Machine-learning estimates, not calculations

Within ML-estimated r²SCAN+rVV10, TaRu(101) [P4/mmm]/Co2MnSn(100) [Fm-3m] is found to have a work of separation per unit area of 4.8 J/m2.
MoN(10-10) [P63mc]/Y2C3(100) [I-43d] was studied in ML-estimated r²SCAN+rVV10, where its work of separation per unit area equals 2.37 J/m2.